According to ML-r2SCAN+rVV10, P63/mmc Na3P(0001) on P63/mmc WSe2(0001) (remark: this method failed a lab check) has a separation work of 0.35 J m-2.

According to ML-r2SCAN+rVV10, a-Ta₀.₆₇B₀.₂₆Te₀.₀₇O₂.₂₀₅ (remark: a learned potential made the glass) has an elastic modulus of 77 GPa.

At the ML-HSE06 level, GaHRaSn [P3m1] shows an estimated energy gap of 0.71 eV.

At the ML-r2SCAN+rVV10 level, a stack of two SSb₂Te₄ monolayers (remark: this method failed a lab check) shows an interfacial work of separation of 0.328 J m-2.